Estimated by a model fitted to DFT

ZrTe5 (010)/ZrGe (001) junction
functional: ML-predicted r2SCAN+rVV10
work of separation W_sep: 1.04 J/m²

Cu2O (110)/Sc4C3 (110) junction
functional: ML-predicted r2SCAN+rVV10
work of separation W_sep: 3.1 J/m²

Pm-3m YbHg(110) on P6/mmm LaZn5(11-21)
functional: ML-predicted r2SCAN+rVV10
work of separation W_sep: 2.09 J/m²

P4/mmm CuAu(110) on P-6m2 TaN(10-10)
functional: ML-predicted r2SCAN+rVV10
work of separation W_sep: 1.48 J/m²